Sc2Cr3O12 in P-1
functional: ML-r2SCAN meta-GGA
ε_s: 10.7

Y4InN5 (yttrium indium nitride) in P2/m, No. 10
functional: ML-r2SCANh
ε_s: 52.1

Sr2W3O8 (strontium tungsten oxide) in P-1, No. 2
functional: ML-r2SCAN+U and HSE06
ε_s: 11.9

AlTl3Ga2Pb6Se12 in P-1
functional: ML-r2SCAN meta-GGA
ε_s: 41.7

N3 O21 Sc17 in P1, No. 1
functional: ML-r2SCANh
ε_s: 18.2

F5 Fe3 O1 in C2/m, No. 12
functional: ML-r2SCAN+U and HSE06
ε_s: 8.3

Pb3Ga2O6 (lead gallium oxide) in I4/mmm, No. 139
functional: ML-r2SCANh
ε_s: 33.3

HfNI (hafnium nitride iodide) in Amm2, No. 38
functional: ML-r2SCAN meta-GGA
ε_s: 12.8